Machine-learning estimates, not calculations

## wurtzite GaN in P63mc, P on N's site next to interstitial Mn
ML-estimated HSE06 results
remark: shallow levels aren't counted
E_C − ε(+1/0): 0.72 eV

## β-Si3N4, nearest-neighbor pair of Sc in place of one Si atom and an Al atom occupying a Si site
surrogate HSE06 results
remark: shallow levels aren't counted
-1/-2 level, VBM-referenced: 1.56 eV

## 3C-SiC in F-43m, Be_Si-H_i complex
ML-predicted HSE06 results
binding energy evaluated at the conduction band's bottom: 1.87 eV

## HfZrO4 in Pc, Sc at a site normally held by Hf directly beside a single Ti atom replacing Zr, an ordered alloy
ML-predicted HSE06 results
remark: shallow levels aren't counted
transition level above valence band (0/-1): 0.76 eV

## diamond cubic Si in Fd-3m, aluminum atom occupying a silicon site paired with bromine replacing a silicon atom
ML-predicted HSE06 results
remark: shallow levels aren't counted
ε(+1/0) referenced to the valence band edge: 0.84 eV

## rutile TiO2, In occupying one Ti site directly beside an empty Ti lattice site
estimated HSE06 results
remark: shallow levels aren't counted
location of ε(0/-1) above the valence band edge: 0.57 eV

## Y2O3 in Ia-3, migration of interstitial cobalt, bixbyite, charge +3
ML-estimated HSE06 results
migration barrier: 1.63 eV

## zinc-blende GaAs, nearest-neighbour pair of substitutional Mg on the Ga site and substitutional Fe on the Ga site
estimated HSE06 results
remark: shallow levels aren't counted
0/-1 transition level relative to the CBM (downward): 1.2 eV

## ZnSe in F-43m, migration of interstitial As, zinc-blende, charge -1
ML-predicted r2SCAN results
hopping barrier for long-range diffusion: 0.78 eV

## monoclinic HfO2 in P21/c, W occupying one Hf site immediately neighbouring one Ti atom in place of a host Hf atom
ML-HSE06 results
binding energy (positive if they attract) (Ti_Hf(0) + W_Hf(+2) → Ti_Hf–W_Hf(+2)): 0.22 eV

## wurtzite ZnO in P63mc, N occupying one O site in the first coordination shell of one O atom in place of a host Zn atom
ML-HSE06 results
remark: shallow levels aren't counted
0/-1 level, VBM-referenced: 2.11 eV

## alpha-quartz SiO2 in P3221, nearest-neighbour pair of substitutional C on the O site and the Ba_Si substitutional defect
surrogate HSE06 results
remark: shallow levels aren't counted
energy of the -2/-4 transition above the valence band top: 6.76 eV

## bulk 2H-WSe2, Re_W-Sr_W pair
ML-predicted HSE06 results
binding energy of the pair in charge state 0: 0.7 eV

## zircon-type HfSiO4, nearest-neighbor pair of a La_Si substitution and As on the O site
surrogate HSE06 results
remark: shallow levels aren't counted
ε(+4/+2) above the valence band maximum: 2 eV

## zinc-blende ZnTe, 1NN complex of the V_Zn defect with interstitial K
ML-predicted HSE06 results
fixed-charge binding energy (q = +1): 0.42 eV

## TaN, P on Ta moving with a neighbouring V_Ta, WC-type
estimated r2SCAN results
activation energy for migration: 3.78 eV

## wurtzite AlN, one Ta atom in place of a host Al atom paired with interstitial Al at nearest-neighbour distance
ML-estimated HSE06 results
remark: shallow levels aren't counted
transition level above valence band (+5/+3): 2.03 eV

## monoclinic ZrO2 in P21/c, nearest-neighbor pair of a F_i interstitial and a C interstitial
ML-predicted HSE06 results
binding energy for E_F pinned at the conduction band's bottom: 0 eV

## Al2O3 in C2/m, interstitially diffusing As in the 0 charge state, θ-phase
ML-r2SCAN results
activation energy for migration: 0.21 eV

## molybdenite (MoS₂) in P6₃/mmc, complex of a vanadium interstitial defect and a B-on-Mo substitution
ML-estimated HSE06 results
E_bind (B_{Mo}⁻² + vanadiumᵢ⁺² ⇌ (B_{Mo}-vanadiumᵢ)⁰, positive = bound): 2.72 eV

## fluorite CeO2, F atom at an interstitial site beside an I_O substitution
ML-estimated HSE06 results
complex binding energy, I_O(+1) + F_i(-1) → I_O–F_i(0): 0.8 eV

## β-Ga2O3, S at a site normally held by O with interstitial Cl as its nearest neighbour
ML-HSE06 results
remark: shallow levels aren't counted
+1/0 ionization level above the VBM: 2.88 eV

## bixbyite Sc2O3, nearest-neighbor pair of an extra, interstitial C atom and N at an O site
estimated HSE06 results
remark: shallow levels aren't counted
transition level above valence band (-1/-3): 4.69 eV

## alpha-BeO, complex of lithium at a beryllium site and a V_O vacancy
ML-estimated HSE06 results
fixed-charge binding energy (q = -1): 0.56 eV